Estimates, from a fitted model

For each compound: ML-estimated bandgap [electron volts]; ML-estimated bulk modulus B [GPa]
Ga3SbAs2 = 0.88 68
Ge2Sb2Te2S3 = 0.95 37
HfGd2Se5 = 0.86 75
PbSe0.96S0.04 = 0.23 52
MgCs2Si3Se8 = 2.90 18
Lu0.5Bi0.5VO4 = 2.59 120
La2Br0.1Cl0.9CN3 = 3.32 78
BrCrSe = 1.33 19
In6Te10Rh = 0.73 28
Na2K9Tm3Br18I2 = 4.97 15
SbPbBr0.9Cl0.1O2 = 2.66 44
GaNaS2 = 3.55 36
Mg2Li6Se5 = 3.76 39
Ge0.11Sn0.89Se = 0.85 34
Se3O4 (Fd-3m, cubic) = 3.54 23
Pb2SmIO6 = 2.91 69
SnAg2SrSe4 = 1.23 37
Sb2TlClO4 = 2.93 39
ZnAgAsSe4 = 1.53 34
Sn4FeP4 = 0.52 70
LaZn2.55Mg0.45P3 = 0.59 70
FeNaK2F6 = 3.92 46
In4SnS7 = 1.95 41
MgLi2GeO4 = 6.01 80
CdSrS2 = 2.82 58
Sc3Sr2IN4 = 2.31 100
In0.6Ga0.4As0.14P0.86 = 1.68 74
La10Te14O = 1.14 54
K2Bi8S13 = 1.07 35
Eu2MnSi2Se6O = 2.23 43
Cs2SeI2Br4 (Fm-3m, cubic) = 1.72 13
GdIn3Se6 = 1.06 47